Machine-learning estimates, not calculations

Compound & Case & Theory & Binding energy associated with La_Hf(0) + F_i(+1) → La_Hf–F_i(+1) [eV] \\
\hline
monoclinic HfO2 & La_Hf-F_i complex & surrogate HSE06 & 1.68 \\